Estimated by a model fitted to DFT

[surrogate HSE06] diamond cubic Si (Fd-3m), Se occupying one Si site adjacent to one F atom in place of a host Si atom: pair binding energy (F_Si(+1) + Se_Si(+1) → F_Si–Se_Si(+2)) = 2.11 eV
[estimated HSE06] o-HfO2 (Pca21), Co at an interstitial site paired with the Ti-on-Hf substitution at nearest-neighbour distance: reaction energy gain for Ti_Hf(+1) + Co_i(+3) → Ti_Hf–Co_i(+4) = 0.33 eV
[ML-HSE06] 4H-SiC (P63mc), single Mn interstitial and a single O atom replacing C on neighbouring sites: binding energy for O_C(0) + Mn_i(0) → O_C–Mn_i(0) = 1.75 eV
[ML-HSE06] θ-Al2O3, nearest-neighbor pair of interstitial hydrogen and interstitial carbon: complex binding energy for total charge +1 = 0.86 eV